# Neural-network predictions for possibly hypothetical materials (not simulated directly)

ML-r²SCAN+rVV10 gives amorphous As66In24Mg10 oxide (remark: a learned potential made the glass) a Young's modulus of 64 GPa.

ML-r²SCAN+rVV10 predicts that amorphous Bi$_{91}$La$_9$ alloy (remark: a learned potential made the glass) has a Young's modulus of 29.2 GPa.

ML-r²SCAN+rVV10 predicts that a-Al$_{23}$B$_{61}$H$_{16}$ (ρ = 2.694 g/cm³) (remark: a learned potential made the glass) has a Young's modulus of 307 GPa.

ML-r²SCAN+rVV10 predicts that amorphous Hf64Si14Ta12Zr10 oxide (remark: a learned potential made the glass) has a Young's modulus of 127 GPa.

ML-r²SCAN+rVV10 predicts that a-B$_{53}$C$_{20}$Ni$_{27}$ (ρ = 2.195 g/cm³) (remark: a learned potential made the glass) has a Young's modulus of 212 GPa.

ML-r2SCAN gives amorphous Ir$_{35}$Ni$_{47}$Si$_6$Ti$_{12}$ alloy (remark: a learned potential made the glass; the modulus is about 15% above a fully relaxed glass's) a Young's modulus of 150 GPa.

ML-r2SCAN gives amorphous Ag$_{25}$Nb$_9$Zr$_{66}$ alloy (remark: a learned potential made the glass; the modulus is about 15% above a fully relaxed glass's) a Young's modulus of 66 GPa.

ML-r²SCAN+rVV10 predicts that a-Ge$_{34}$S$_{15}$Sb$_{51}$ (remark: a learned potential made the glass) has a Young's modulus of 39.7 GPa.

ML-r²SCAN+rVV10 predicts that a-Hf$_{0.37}$Al$_{0.29}$Si$_{0.27}$Sc$_{0.07}$O$_{1.82}$ (remark: a learned potential made the glass) has a Young's modulus of 119 GPa.

ML-r²SCAN+rVV10 gives a-Al$_{0.81}$Si$_{0.12}$B$_{0.07}$O$_x$N$_y$ (N/(N+O) = 0.36) (remark: a learned potential made the glass) a Young's modulus of 179 GPa.

ML-r2SCAN gives amorphous Fe92B6Al2 (remark: a learned potential made the glass; the modulus is about 15% above a fully relaxed glass's) a Young's modulus of 149 GPa.

ML-r²SCAN+rVV10 gives a-Ge$_{13}$Se$_{29}$Te$_{58}$ (remark: a learned potential made the glass) a Young's modulus of 17.5 GPa.

ML-r²SCAN+rVV10 predicts that a-La$_{0.37}$Nb$_{0.36}$Ti$_{0.27}$O$_{1.995}$ (remark: a learned potential made the glass) has a Young's modulus of 86 GPa.

ML-r²SCAN+rVV10 gives a-W$_{0.81}$Hf$_{0.19}$O$_{2.81}$ (remark: a learned potential made the glass) a Young's modulus of 42.9 GPa.

ML-r²SCAN+rVV10 gives a-Si$_{0.68}$H$_{0.32}$ (ρ = 1.839 g/cm³) (remark: a learned potential made the glass) a Young's modulus of 58 GPa.

ML-r²SCAN+rVV10 gives a-La$_{0.78}$Al$_{0.22}$O$_{1.5}$ (remark: a learned potential made the glass) a Young's modulus of 83 GPa.

ML-r²SCAN+rVV10 predicts that a-S$_7$Sb$_{34}$Te$_{59}$ (remark: a learned potential made the glass) has a Young's modulus of 20.7 GPa.

ML-r²SCAN+rVV10 predicts that amorphous Bi88Mo12 oxide (remark: a learned potential made the glass) has a Young's modulus of 41.6 GPa.

ML-r²SCAN+rVV10 predicts that a-In$_{12}$S$_{88}$ (remark: a learned potential made the glass) has a Young's modulus of 15.2 GPa.

ML-r²SCAN+rVV10 gives a-Ge$_9$S$_{53}$Si$_{38}$ (remark: a learned potential made the glass) a Young's modulus of 24.5 GPa.

ML-r2SCAN gives a-Ni$_{0.8}$W$_{0.1}$N$_{0.1}$ (remark: a learned potential made the glass; the modulus is about 15% above a fully relaxed glass's) a Young's modulus of 131 GPa.

ML-r²SCAN+rVV10 gives a-Zr$_{0.53}$Nb$_{0.35}$Hf$_{0.12}$O$_{2.175}$ (remark: a learned potential made the glass) a Young's modulus of 117 GPa.

ML-r2SCAN gives amorphous Co$_{35}$Fe$_{27}$Nb$_7$P$_{31}$ alloy (remark: a learned potential made the glass; the modulus is about 15% above a fully relaxed glass's) a Young's modulus of 168 GPa.

ML-r²SCAN+rVV10 predicts that a-Ta$_{0.51}$Ti$_{0.43}$Nb$_{0.06}$O$_{2.285}$ (remark: a learned potential made the glass) has a Young's modulus of 98 GPa.